Formula, Symmetry, Method, B0 [GPa]
orthorhombic BCaLuO4, Pnma, ML-DFT-PBEsol, 113
monoclinic Ca4Fe3O16Rh3W, C2/c, ML-DFT-r2SCAN, 156